Approximate values: calculated results with some random noise added.

The approximate r²SCAN (Ansatz, on a learned potential's structure, grain ang: 18, mesh ang: 32, relaxed ang: 11) prediction for the segregation energy normalized by the number of defects of the S-doped Mo Σ3(111) grain boundary (interstitial site 1) is -2.45 eV.
For the interfacial segregation energy relative to bulk Si0.5Ge0.5 of an interfacial Sb_Ge or Sb_Si defect in the Si0.5Ge0.5/Si(110) heterostructure (incorporated dose: 1.19x10^14 at/cm2) (remark: the alloy is an ordered stand-in), approximate r2SCAN meta-GGA yields -0.09 eV.
The approximate HSE06 + spin-orbit coupling segregation energy relative to the bulk for As for Si in plane 1 (site 2, with 1 Ti and 4 Si as neighbours) at a contact of amorphous Ti0.50Si0.50 on Si, wide sample 9 is -0.9 eV.
Approximate r2SCAN meta-GGA | Pd migration by the interstitial mechanism in Si2N2O (Cmc21, orthorhombic, charge 0) | Em along [0 0 1] | about 0.54 eV
According to approximate PBE0, the metastable (0/1-) acceptor level above the valence band for C on O's site next to La on Hf's site in HfZrO4 (Pc, an ordered alloy) equals about 3.63 eV.
